Estimates, from a fitted model

Columns: ML-estimated Young's modulus [GPa]; ML-estimated bulk modulus [GPa]
Ti0.306Nb0.054Ta0.43V0.21C = 499, 287
Ca₂SmTaS₆ = 86, 71
Ca₂InB₂Mo = 133, 87
AlBYb0.1Mo0.9 = 333, 217
CeFe₂Si₂ = 177, 115
ZnMo0.9S0.1O4 = 80, 72
Hf2Gd2S2O5 = 176, 134
Ti₂V₂NO₃ = 262, 205
Hf₂SnSi = 172, 134
Ni4Al9 (P-43m) = 179, 128
HfGe₀.₀₇₇₆C₀.₈₉₂₄ = 400, 227
InCr = 115, 82
Ir₃Ni = 417, 306
Nd2Ni12P7 = 197, 171
Eu₀.₉₃K₀.₀₇Mg₂As₂ = 83, 47.4
Cr₀.₅Ni₀.₅FeAs (P-62m) = 158, 130
Cr₂Ni = 259, 200
TmTi = 81, 63
CoNiSn₇Ru₄ = 162, 140
GaSiMo = 292, 168
LaAl₄GaNi = 146, 88
CrPd2 = 189, 166
SrGa₀.₀₄Si₁.₉₆ = 78, 55
Pt₃.₄₄Rh₀.₅₆ = 188, 270